Formula & Functional & Valence-band edge of ThO2 above that of BiOI [eV] \\
\hline
Fm-3m ThO2(111) on P4/nmm BiOI(001) & ML-r²SCAN+rVV10 with HSE06 band edges & 0.23 \\